According to ML-hybrid DFT (HSE06), a Ga interstitial in ordered In0.5Ga0.5Sb in P-4m2 (remark: further charges may be stable) has a transition level ε(+/0) measured from the VBM of 0.41 eV.

According to ML-r2SCAN+rVV10, Pnma CoB(001) on Pn-3m Cu2O(110) (remark: this method failed a lab check) has a W_sep of 2.63 J m-2.

At the ML-hybrid DFT (HSE06) level, non-crystalline Ga–Ge–Si–Se–S (15 at.% Ga, 50 at.% Ge, 10 at.% Si, 18 at.% Se and 7 at.% S) (remark: a learned potential made the glass) shows a predicted band gap Eg excluding band-tail states of 1.75 eV.

According to ML-r2SCAN with HSE06's shift, amorphous Y39Se61 (remark: a learned potential made the glass; this method failed a lab check) has a predicted Tauc gap of 2.63 eV.

At the ML-r2SCAN+U level, CuNi4O5 in P-1 shows an effective mass of electrons of 4.5 m0.

At the ML-r2SCAN+D3 level, non-crystalline Ge–Sb–Te–Se (39 at.% Ge, 17 at.% Sb, 8 at.% Te and 36 at.% Se) (remark: a learned potential made the glass) shows a per-atom formation energy of -0.05 eV atom⁻¹.

According to ML-r2SCAN+U, Co2V2O5(SO3)2 in P2_1/m has an effective mass of electrons of 8.2 m0.

According to ML-r2SCAN+rVV10, Cs2CdSnTe4 in I-42m has an effective mass of electrons of 0.39 m0.

At the ML-DFT (r2SCAN) level, Al8Co5Ni2Sb4Pt6 in Pm shows a plasma frequency of 3.13 eV.

According to ML-r2SCAN with HSE06 band edges, a vanadium-on-Mg substitution in Mg2ZnO3 in P-3m1 (remark: further charges may be stable) has a transition level ε(+/0) measured from the VBM of 3.69 eV.

At the ML model of a dielectric-dependent hybrid + spin-orbit coupling level, BaHf0.75Sn0.25O3/BaSn0.25Ti0.75O3 on AgTaO3(001) (remark: this method failed a lab check) shows a valence band discontinuity ΔEv (positive if higher in BaHf0.75Sn0.25O3) of -0.42 eV.

At the ML-r2SCAN+rVV10 with HSE06 band edges level, HfS2(0001) (P-3m1) grown on BaAgP(10-10) (P6_3/mmc) shows a valence band discontinuity ΔEv (positive if higher in HfS2) of -1.63 eV.